Surrogate-model predictions

ML-estimated r2SCAN+rVV10 gives TlBr (110) [Pm3̄m] grown on Sr₂NBr (101̄4) [R3̄m] a work of separation of 0.66 J/m².

ML-estimated r2SCAN+rVV10 gives SrZn₂P₂ (101̄1) [P3̄m1] grown on CdTe (110) [F4̄3m] a work of separation of 0.32 J/m².